Learned estimates of DFT results for materials that may not exist:

ML-r2SCAN run on SrCuCr2O8 (P-1) finished: energy difference from the first conduction band to the next with the same spin = 0.88 eV
ML-r2SCAN+rVV10 run on NpCu2Na2Se4 (P-1) finished: energy difference from the first conduction band to the next with the same spin = 0.05 eV
ML-r2SCAN+U run on Ac3Ta2Mn3NbS18 (P1) finished: energy difference from the first conduction band to the next with the same spin = 0.07 eV
ML-r2SCAN+rVV10 run on NpSrNa2I8 (P-1) finished: energy difference from the first conduction band to the next with the same spin = 0.03 eV
ML-r2SCAN+rVV10 run on C4H4CrN4O6 (Pmna) finished: energy difference from the first conduction band to the next with the same spin = 0.00 eV
ML-r2SCAN run on NiTaO3F (P-1) finished: energy difference from the first conduction band to the next with the same spin = 0.03 eV
ML-r2SCAN+U run on NaMnS2O8 (C2/m) finished: energy difference from the first conduction band to the next with the same spin = 2.16 eV
ML-r2SCAN+rVV10 run on NpThK4I12 (R-3) finished: energy difference from the first conduction band to the next with the same spin = 0.01 eV
ML-r2SCAN+U run on MoCuF6 (R-3) finished: energy difference from the first conduction band to the next with the same spin = 1.52 eV
ML-r2SCAN+U run on BaCuO4 (P212121) finished: energy difference from the first conduction band to the next with the same spin = 0.01 eV
ML-r2SCAN+rVV10 run on C10H14Cl2MnN2O2 (P-1) finished: energy difference from the first conduction band to the next with the same spin = 0.07 eV
ML-r2SCAN run on Ru2Ag4H7As4O18 (P2_1/c) finished: energy difference from the first conduction band to the next with the same spin = 0.01 eV